Estimates for ideal, clean interfaces

Compound; Theory; Remark; Work per unit area to separate the interface into two free surfaces [J m-2]
PtS (110) deposited on K2PdCl4 (111); ML-predicted r2SCAN+rVV10; -; 0.5
SmRh (111) deposited on Tm2O2S (0001); ML-predicted r2SCAN+rVV10; this method failed a lab check: work of separation; 1.95
Bi2Ru2O7 (100) deposited on Nb2B3 (010); ML-predicted r2SCAN+rVV10; -; 3.43
Fd-3m HfMo2(111) on P6/mmm ZrB2(0001); ML-predicted r2SCAN+rVV10; -; 7.8
Pt (111) deposited on Nb5Se4 (100); ML-predicted r2SCAN+rVV10; -; 1.81
PrPt2 (110) deposited on NdRhO3 (100); ML-predicted r2SCAN+rVV10; this method failed a lab check: work of separation; 3.54
GaP (110) deposited on BaB2Se6 (001); ML-predicted r2SCAN+rVV10; -; 0.29
SrCuAs (10-10) deposited on Cu2ZnGeTe4 (001); ML-predicted r2SCAN+rVV10; -; 1.35
P63/mmc Zr2N2S(0001) on P63mc AlN(0001)A; ML-predicted r2SCAN+rVV10; -; 3.31
W5Si3 (100) deposited on Nb5B6 (010); ML-predicted r2SCAN+rVV10; -; 3.28
YP (100) deposited on PtCoO2 (0001); ML-predicted r2SCAN+rVV10; -; 4.06
Nb (110) deposited on Mo2C (010); ML-predicted r2SCAN+rVV10; -; 4.92
RbHoS2 (10-14) deposited on AlPO4 (10-10); ML-predicted r2SCAN+rVV10; -; 0.58
CuSe2 (010) deposited on TaC (100); ML-predicted r2SCAN+rVV10; -; 1.14
P42/mnm MnO2(100) on Pm-3m RbCaF3(100); ML-predicted r2SCAN+rVV10; -; 0.81
TiN (100) deposited on LiAlSi (100); ML-predicted r2SCAN+rVV10; this method failed a lab check: work of separation; 1.61